# Estimates from a network trained on simulations for possibly hypothetical materials (not first-principles results)

| formula | symmetry | functional | real permittivity ε′ at 633 nm |
|---|---|---|---|
| HoCu4Au8 | I4/mmm | ML-DFT (r2SCAN) | -12 |
| Sc6SiSb | Pm-3 | ML-DFT (r2SCAN) | -1 |
| Y<sub>3</sub>ScPt<sub>12</sub> | P4/mmm | ML-DFT (r2SCAN) | 18 |
| Ba2Zr3Sb2 | C2/m | ML-DFT (r2SCAN) | 5 |
| BaCu<sub>9</sub>In<sub>4</sub> | I4/mcm | ML-DFT (r2SCAN) | -9 |
| La<sub>2</sub>Rh<sub>3</sub>GeSb<sub>4</sub> | P-4m2 | ML-DFT (r2SCAN) | 2 |
| ErNbMo | Cmm2 | ML-DFT (r2SCAN) | -1 |
| BaAu<sub>4</sub>Al<sub>2</sub> | Cmmm | ML-DFT (r2SCAN) | -6 |
| Sr<sub>3</sub>LaPt<sub>2</sub> | C2/m | ML-DFT (r2SCAN) | -6 |
| CaSiB | P-6m2 | ML-DFT (r2SCAN) | 4 |
| MnNiRuSn | F-43m | ML-DFT (r2SCAN) | 4 |
| La<sub>2</sub>NiMg | P2<sub>1</sub>/m | ML-DFT (r2SCAN) | -4 |
| Mg2RhAu4 | I4/mmm | ML-DFT (r2SCAN) | -6 |
| TaW3B4 | Pmm2 | ML-DFT (r2SCAN) | -5 |
| ScMn<sub>3</sub>B<sub>2</sub> | P6/mmm | ML-DFT (r2SCAN) | 2 |
| Mg<sub>3</sub>Ag<sub>2</sub>Zn<sub>2</sub>P<sub>4</sub> | P-3m1 | ML-DFT (r2SCAN) | 19 |
| Y<sub>3</sub>Ag<sub>5</sub> | Cmcm | ML-DFT (r2SCAN) | -8 |
| SrPt<sub>2</sub>In<sub>2</sub> | I4/mmm | ML-DFT (r2SCAN) | -8 |
| ErNi2RuGa4 | R-3m | ML-DFT (r2SCAN) | -1 |
| Y<sub>24</sub>Ag<sub>3</sub>Ir<sub>20</sub>Au | Cmmm | ML-DFT (r2SCAN) | -8 |
| Ba<sub>2</sub>LaYSe<sub>4</sub> | P2/m | ML-r2SCAN+rVV10 | 1 |
| SrIr4Zn8 | I4/mmm | ML-DFT (r2SCAN) | -4 |
| Y<sub>3</sub>AuSn<sub>3</sub>Bi<sub>2</sub> | P-62m | ML-r2SCAN+rVV10 | 1 |
| TiSiCd<sub>4</sub> | Cmcm | ML-DFT (r2SCAN) | 2 |